Surrogate-model predictions

crystal  case  theory  binding energy with the Fermi level at the conduction band's bottom [eV]
beta-Ga2O3  Cu_Ga-S_O complex  surrogate HSE06  0.5